Estimates from a network trained on simulations for real and hypothetical materials:

We ran ML-r2SCAN on Mn7Al45 (10-1) [C2/m] and found that its adsorption energy of H by r2SCAN is -0.53 eV. When YHfAg4Al3 (001) [P4/mmm] is calculated with ML-r2SCAN, the work function is 3.49 eV. When a-SiO2/(Sc,Sm)O_x/a-HfO2 (Sc:Sm = 75:25 in the interlayer) is calculated with ML-r2SCAN (remark: a learned potential made the glass; this method failed a lab check; the HfO2 is largely crystalline), the threshold shift is -0.225 V. When SrBa2Bi2 [P-3m1] is calculated with ML-r2SCAN and r2SCAN+rVV10, the static permittivity is 17.9. When the 1L GaSe/Ru(10-10) interface is calculated with ML-r2SCAN+rVV10 with HSE06 band edges (remark: this method failed a lab check), the electron barrier is 0.97 eV. We ran ML-r2SCAN on melt-quenched amorphous Si0.65B0.25Ba0.1O1.775 (remark: a learned potential made the glass) and found that its static dielectric constant is 4.99. When the 1L WSSe (Se side down)/PtTe2 interface is calculated with ML-r2SCAN+rVV10, the unrelaxed work of separation is 0.28 J/m². We ran ML-r2SCAN with HSE06 band edges on F vacancy in Ba2NF [Fd-3m] (in the growth that favours it most) (remark: further charges may be stable) and found that its formation energy with Fermi level in mid gap is 0.04 eV. We ran ML-r2SCAN on olivine-type Li2ZnCl4 and found that its hole mass is 2.49 m_e. When Bi3ScO6 (100) [P2_1] is calculated with ML-r2SCAN+rVV10, the ionization potential is 5.16 eV. We ran ML-r2SCAN+rVV10 on F-43m BAs(111)A on P-6c2 BaTiSi3O9(0001) (remark: this method failed a lab check) and found that its work of separation is 2.27 J/m². When R-3 Mo3Te4(10-11) on P63/mmc WSe2(0001) is calculated with ML-r2SCAN+rVV10 with HSE06 band edges (remark: this method failed a lab check), the electron barrier is 0.99 eV. We ran ML-r2SCAN on a learned potential's paths on Pt vacancy hopping in PtTe [P6_3/mmc] (path: the easiest) and found that its migration barrier is 1.08 eV. We ran ML-r2SCAN on Pd3Ti on amorphous SiO2 (remark: a learned potential made the glass) and found that its unrelaxed work of separation is 0.64 J/m². When amorphous Ge43Si16Te41 is calculated with ML-r2SCAN+rVV10 (remark: a learned potential made the glass), the formation energy is 0.10 eV/atom. When TiLaFeCrO6 [Pc] is calculated with ML-HSE06, the electronic permittivity is 5.62. When Na4Er2Al5Cu10As4Pd [P1] is calculated with ML-r2SCAN, the energy of formation is -0.46 eV per atom. When melt-quenched amorphous Ge0.3Si0.15Te0.55 is calculated with ML-r2SCAN+D3 (remark: a learned potential made the glass), the predicted gap without tail states is 1.07 eV. When AgMgUS4 (010) [Imma] is calculated with ML-r2SCAN, the ionization potential is 5.71 eV. When P41212 Ti5Si4(101) on Pmc21 ScAlN2(110) [wurtzite (10-10)] is calculated with ML-r2SCAN+rVV10 with HSE06 band edges (remark: this method failed a lab check), the electron barrier is 1.54 eV. When Pnnm PtO2(110) on F-43m InP(110), fit 2 is calculated with ML-r2SCAN+rVV10 with HSE06 band edges, the valence offset (film less substrate) is -0.36 eV. We ran ML-r2SCAN on Ti6CoIr5 [Cmmm] and found that its energy of formation is -0.84 eV per atom. When a LaOS(110)/CaF2(110) junction, fit 2 is calculated with ML-r2SCAN+rVV10 (remark: this method failed a lab check), the work of separation is 0.80 J/m². When Cd3Se2S [Cc] is calculated with ML-r2SCAN, the bulk modulus is 55 GPa.